# Output of a DFT surrogate for real and hypothetical materials

Calculations on orthorhombic Rb3Cl2Se2 in Cmc21 with ML-r2SCAN+rVV10 yield an incompressibility of 16.6 GPa. With ML-r2SCAN, we obtain for orthorhombic Ac3GeSe2 in Pmma an incompressibility of 59 GPa. With ML-r2SCAN, we obtain for orthorhombic TiIr6Al5 in Immm an incompressibility of 251 GPa. With ML-r2SCAN, we obtain for tetragonal Au2InGaScSn in P-4m2 an incompressibility of 91 GPa. Calculations on cubic Rb2NaYbF6 in Fm-3m with ML-r2SCAN+rVV10 yield an incompressibility of 53 GPa. Calculations on rhombohedral InSnI3 in R-3 with ML-r2SCAN yield an incompressibility of 9.1 GPa. With ML-r2SCAN, we obtain for monoclinic Y8InAl2 in C2/m an incompressibility of 50.0 GPa. Calculations on Zr6Ge2Te3Se3 in P1 with ML-r2SCAN yield an incompressibility of 68 GPa.